Predictions of a model fitted to DFT for known or invented materials

ML-RPBE gives the (31-1) surface of La3Y2Rh2 in C2/m a H adsorption energy (RPBE) of -0.73 eV.
ML-r2SCAN+rVV10 predicts that non-crystalline tantalum boron oxide (B/(Ta+B) = 0.14) (remark: a learned potential made the glass) has a modulus of elasticity in tension of 87 GPa.
ML-HSE06 gives Ba2NiAg2Sb4Pt in #166 a predicted energy band gap of 0.00 eV.
ML-HSE06 + spin-orbit coupling predicts that the interface of Zn0.625Mg0.375O with GaN, (0001) orientation, at the in-plane lattice constant of AlN (remark: this method failed a lab check) has a band offset CBM(GaN) − CBM(Mg0.375Zn0.625O) of -0.13 eV.
ML-r2SCAN+rVV10 gives non-crystalline Si-Hf-Al-O-N (cation ratio Si:Hf:Al = 53:43:4, N/(N+O) = 0.23) (remark: a learned potential made the glass) a mass density (ρ) of 5.65 g/cm³.
ML-r2SCAN+rVV10 predicts that monolayer BiOCl on TaN(110) has a rigid work of separation of 2.50 J m-2.
ML-HSE06 gives Al on Si's site in Mg2SnSiAs4 in I-4 (remark: further charges may be stable) a (0/1-) thermodynamic transition level above the valence band edge of 0.07 eV.
ML-r2SCAN+rVV10 with HSE06 band edges gives the Fe (110)/zircon-type YVO4 (100) interface a Φ_Bn of 0.40 eV.
ML-HSE06 + spin-orbit coupling gives the interface of In0.6875Al0.25Ga0.0625As with GaSb0.8125As0.1875, (001) orientation, at the in-plane lattice constant of In0.6875Ga0.3125As (remark: this method failed a lab check) a band offset VBM(In0.6875Al0.25Ga0.0625As) − VBM(GaAs0.1875Sb0.8125) of -0.73 eV.
ML-HSE06 predicts that Be3GeO5 in #2 has a predicted energy band gap of 5.96 eV.
ML-r2SCAN predicts that Co2MnSn in Fm-3m has a mean linear CTE at 300 K of 11.7 ppm/K.
ML-r2SCAN+rVV10 with HSE06 band edges gives interstitial Pb in Li3BeAg5PbBr12 in R-3m (remark: further charges may be stable) a (1+/0) thermodynamic transition level above the valence band edge of 1.94 eV.
ML-r2SCAN+rVV10 predicts that trigonal MgBr2 (0001) deposited on cubic ZnS (110) (remark: this method failed a lab check) has a work of separation W_sep of 0.18 J m-2.
ML-r2SCAN predicts that Pb solute in Ag at 900 K has a segregation free energy at grain boundaries (ΔF_seg) of -0.27 eV.
ML-r2SCANh predicts that ZnAs2Cl2 in #10 has a predicted energy band gap of 2.29 eV.
ML-r2SCAN gives a neutral Sr vacancy in Mg2Sr3Si2 in Pbam (Sr-rich) an E_f of 1.60 eV.
ML-r2SCAN predicts that a neutral N vacancy in Zr6B4AsN3 in P-6m2 (N-rich) has an E_f of 3.66 eV.
ML-r2SCAN gives a neutral carbon vacancy defect in V2GeC in #194 (C-rich) an E_f of 1.89 eV.
ML-r2SCAN+rVV10 gives bilayer PCl2 (remark: this method failed a lab check) an ideal work of separation of 0.165 J m-2.
ML-r2SCAN+rVV10 with HSE06 band edges gives I4/mcm SrS2(112) on Pn-3m Cu2O(110) a band offset VBM(SrS2) − VBM(Cu2O) of 0.35 eV.
ML-r2SCAN+U predicts that Sr16Cu7TiO28 in #1 (remark: without LO-TO splitting) has a highest Γ-point phonon frequency of 655 cm-1.
ML-r2SCAN with HSE06 band edges gives an interstitial hydrogen atom in ZrPtSn in #216 (remark: further charges may be stable) a (1+/0) thermodynamic transition level above the valence band edge of 1.01 eV.
an ML model of a dielectric-dependent hybrid + spin-orbit coupling predicts that PbHfO3/La0.5Y0.5Al0.25Sc0.75O3 on KTa0.5Sb0.5O3(001) (remark: this method failed a lab check) has a band offset VBM(PbHfO3) − VBM(La0.5Y0.5Al0.25Sc0.75O3) of 0.75 eV.
ML-r2SCAN+rVV10 gives non-crystalline Ge–Te–S (55 at.% Ge, 9 at.% Te and 36 at.% S) (remark: a learned potential made the glass) a modulus of elasticity in tension of 39.1 GPa.